Calculated results with some random noise added

cubic Sc2O3 in Ia-3, #206, aluminum replacing scandium (AlSc)
functional: approximate HSE06 hybrid DFT
transition level above valence band (+1/0): 0.4 eV

rutile TiO2 in P42/mnm, #136, magnesium replacing titanium paired with the hydrogen interstitial (Mg_{Ti}–H_{i})
functional: approximate HSE06 hybrid DFT
remark: sensitive to the host's soft mode; the host may rearrange around Mg_Ti–H_i(+2); the host may rearrange around Mg_Ti–H_i(+1)
transition level above valence band (+2/+1): 0.27 eV